Ho2MgGe2 [P4/mbm] by ML-r2SCAN => electrical resistivity at 300 K 33.9 uOhm cm
BaYGe2 [P21/c, No. 14] by ML-r2SCAN => electrical resistivity at 300 K 122 uOhm cm
Y2GeC [P63/mmc, No. 194] by ML-PBEsol => electrical resistivity at 300 K 49 uOhm cm
Zn3GaAlGe2 [Imm2, No. 44] by ML-r2SCAN => electrical resistivity at 300 K 18.5 uOhm cm
ScCaGe2 [Cmcm, No. 63] by ML-r2SCAN => electrical resistivity at 300 K 41.9 uOhm cm
PtIr2 [I41/amd, No. 141] by ML-r2SCAN => electrical resistivity at 300 K 10.8 uOhm cm
Tl2PdTe2 [Immm, No. 71] by ML-r2SCAN => electrical resistivity at 300 K 85 uOhm cm
MgTi12In2Ag3 [P4/mmm] by ML-PBEsol => electrical resistivity at 300 K 71 uOhm cm